Properties predicted by machine learning for real and hypothetical materials:

Compound & Theory & Remark & n-SBH [eV] \\
\hline
Sc₅Si₃/H-terminated diamond (110) metal-semiconductor junction & ML-r²SCAN with HSE06 band edges & this method failed a lab check & 4.73 \\